Machine-learning estimates, not calculations

Calculations on a FePd(101)/Ir(110) stack with ML-r2SCAN+rVV10 yield a work of separation W_sep of 4.47 J/m2. Calculations on a BiOCl(001)/RbAu(110) stack with ML-r2SCAN+rVV10 yield a work of separation W_sep of 0.33 J/m2. With ML-r2SCAN+rVV10, we obtain for a Pt3Si(110)/KAs(001) stack (remark: this method failed a lab check: work of separation) a work of separation W_sep of 0.94 J/m2. Calculations on an InP(110)/BaBiO3(111) stack with ML-r2SCAN+rVV10 yield a work of separation W_sep of 1.72 J/m2. With ML-r2SCAN+rVV10, we obtain for a TiRe(110)/NiSb(10-10) stack a work of separation W_sep of 2.72 J/m2. With ML-r2SCAN+rVV10, we obtain for a K(111)/Sm2O2S(0001) stack (remark: this method failed a lab check: work of separation) a work of separation W_sep of 0.46 J/m2. Calculations on a Ti3AlC(111)/NiTe2(0001) stack with ML-r2SCAN+rVV10 yield a work of separation W_sep of 2.35 J/m2. With ML-r2SCAN+rVV10, we obtain for a BaZnO2(10-10)/BaZnOS(110) stack a work of separation W_sep of 1.93 J/m2. Calculations on an Ag(110)/PtAs2(100) stack with ML-r2SCAN+rVV10 (remark: this method failed a lab check: work of separation) yield a work of separation W_sep of 1.66 J/m2. Calculations on P4/nmm TaMoN(001) on Pbam PbZrO3(001) with ML-r2SCAN+rVV10 (remark: this method failed a lab check: work of separation) yield a work of separation W_sep of 2.16 J/m2. With ML-r2SCAN+rVV10, we obtain for a CaSe(100)/KHoS2(0001) stack a work of separation W_sep of 0.21 J/m2. With ML-r2SCAN+rVV10, we obtain for a ZnSiO3(110)/cubic ZnS(110) stack a work of separation W_sep of 0.45 J/m2. Calculations on R-3m PtCoO2(0001) on R-3 CaPtF6(01-12) with ML-r2SCAN+rVV10 (remark: this method failed a lab check: work of separation) yield a work of separation W_sep of 1.82 J/m2. With ML-r2SCAN+rVV10, we obtain for a Pt3Ge(101)/Si(110) stack (remark: this method failed a lab check: work of separation) a work of separation W_sep of 3.25 J/m2. Calculations on a CsAu(110)/rhombohedral CuAlO2(01-12) stack with ML-r2SCAN+rVV10 yield a work of separation W_sep of 0.75 J/m2. Calculations on a TiB(101)/VN(100) stack with ML-r2SCAN+rVV10 yield a work of separation W_sep of 3.82 J/m2. Calculations on R-3m CuInO2(01-12) on I4/mmm Tb2O2Te(101) with ML-r2SCAN+rVV10 yield a work of separation W_sep of 1.22 J/m2. With ML-r2SCAN+rVV10, we obtain for P-31c Ti6O(0001) on C2/c Ta6S(001) a work of separation W_sep of 4.4 J/m2. With ML-r2SCAN+rVV10, we obtain for an Al(111)/K2Se(111) stack (remark: this method failed a lab check: work of separation) a work of separation W_sep of 0.43 J/m2. Calculations on P4/mmm TaRu(101) on P-62m SrAs(10-10) with ML-r2SCAN+rVV10 (remark: this method failed a lab check: work of separation) yield a work of separation W_sep of 2.13 J/m2. With ML-r2SCAN+rVV10, we obtain for a Rb2TeCl6(111)/PtS(100) stack a work of separation W_sep of 0.66 J/m2. With ML-r2SCAN+rVV10, we obtain for a CuAu(110)/FeRh(110) stack a work of separation W_sep of 3.32 J/m2. Calculations on a RbN3(112)/PtAs2(110) stack with ML-r2SCAN+rVV10 yield a work of separation W_sep of 0.62 J/m2. Calculations on Pnma PtSi(011) on Pnma Co2Si(100) with ML-r2SCAN+rVV10 yield a work of separation W_sep of 3.81 J/m2.